Q: What does ML-r2SCAN give for Fe₆Sc₂YLa₂Ca in P4/mmm, no. 123?
A: The volume-normalized absorption cross section of a small nanosphere in water (400–700 nm) is 18.5 μm²/μm³.

Q: What does ML-r2SCAN give for Sn₃Ba₉P₂ in P-3m1, no. 164?
A: The volume-normalized absorption cross section of a small nanosphere in water (400–700 nm) is 15.7 μm²/μm³.

Task: estimate the ML-r2SCAN result for Cr₅B₂ in Cmmm, no. 65.
Answer: volume-normalized absorption cross section of a small nanosphere in water (400–700 nm) 8.53 μm²/μm³

Q: What does ML-r2SCAN give for Ni₉Ga₅Zn₂₄ in C2/m, no. 12?
A: The volume-normalized absorption cross section of a small nanosphere in water (400–700 nm) is 12.2 μm²/μm³.

Task: estimate the ML-r2SCAN result for Al₈Cu₄SrSi in I4/mmm, no. 139.
Answer: volume-normalized absorption cross section of a small nanosphere in water (400–700 nm) 11.1 μm²/μm³

Task: estimate the ML-r2SCAN result for FeAs3 in Im-3.
Answer: volume-normalized absorption cross section of a small nanosphere in water (400–700 nm) 6.04 μm²/μm³

Task: estimate the ML-r2SCAN result for Pd13As2 in P-1.
Answer: volume-normalized absorption cross section of a small nanosphere in water (400–700 nm) 17.5 μm²/μm³

Q: What does ML-r2SCAN give for La2Zn4Cu3Ag6Au15 in P4mm?
A: The volume-normalized absorption cross section of a small nanosphere in water (400–700 nm) is 25.4 μm²/μm³.

Q: What does ML-r2SCAN give for SrYPd2 in P1?
A: The volume-normalized absorption cross section of a small nanosphere in water (400–700 nm) is 24.9 μm²/μm³.

Task: estimate the ML-r2SCAN result for Co₃HoB₂ in P6/mmm, no. 191.
Answer: volume-normalized absorption cross section of a small nanosphere in water (400–700 nm) 16.1 μm²/μm³

Q: What does ML-r2SCAN give for FeMg₃Sr₄ in P4/mmm, no. 123?
A: The volume-normalized absorption cross section of a small nanosphere in water (400–700 nm) is 33.2 μm²/μm³.

Q: What does ML-r2SCAN give for Ga₈Pd₂Rh in C2/m, no. 12?
A: The volume-normalized absorption cross section of a small nanosphere in water (400–700 nm) is 13.4 μm²/μm³.

Task: estimate the ML-r2SCAN result for InTc₃N₂ in P6₃/mmc, no. 194.
Answer: volume-normalized absorption cross section of a small nanosphere in water (400–700 nm) 12.1 μm²/μm³

Q: What does ML-r2SCAN give for Ga₂Os₆Hf₅ in I4/mmm, no. 139?
A: The volume-normalized absorption cross section of a small nanosphere in water (400–700 nm) is 7.45 μm²/μm³.

Task: estimate the ML-r2SCAN result for V₂Ti₃B₆ in Cmmm, no. 65.
Answer: volume-normalized absorption cross section of a small nanosphere in water (400–700 nm) 12.5 μm²/μm³

Q: What does ML-r2SCAN+rVV10 give for Y₈GeSe₃Te₄ in R-3m, no. 166?
A: The volume-normalized absorption cross section of a small nanosphere in water (400–700 nm) is 18.9 μm²/μm³.

Q: What does ML-r2SCAN give for SrHg2Sn3 in P6/mmm?
A: The volume-normalized absorption cross section of a small nanosphere in water (400–700 nm) is 12.3 μm²/μm³.

Q: What does ML-r2SCAN give for Hf₂Sn₂BPd₉Pt₂ in R-3m, no. 166?
A: The volume-normalized absorption cross section of a small nanosphere in water (400–700 nm) is 13.7 μm²/μm³.

Task: estimate the ML-r2SCAN result for Ca₅Te₂B₆ in R-3m, no. 166.
Answer: volume-normalized absorption cross section of a small nanosphere in water (400–700 nm) 12.7 μm²/μm³

Q: What does ML-r2SCAN give for Au₇Sn₂Ag₇Y₇Ca₈ in F-43m, no. 216?
A: The volume-normalized absorption cross section of a small nanosphere in water (400–700 nm) is 27.0 μm²/μm³.

Q: What does ML-r2SCAN give for SnAuHf₄N in Cmcm, no. 63?
A: The volume-normalized absorption cross section of a small nanosphere in water (400–700 nm) is 14.9 μm²/μm³.

Task: estimate the ML-r2SCAN result for Cu₆Pt₆Ca in Immm, no. 71.
Answer: volume-normalized absorption cross section of a small nanosphere in water (400–700 nm) 16.5 μm²/μm³

Task: estimate the ML-r2SCAN result for In₈Mo₃ in C2/m, no. 12.
Answer: volume-normalized absorption cross section of a small nanosphere in water (400–700 nm) 7.11 μm²/μm³

Task: estimate the ML-r2SCAN result for Pt₂FeSc₆ in P-62m, no. 189.
Answer: volume-normalized absorption cross section of a small nanosphere in water (400–700 nm) 18.0 μm²/μm³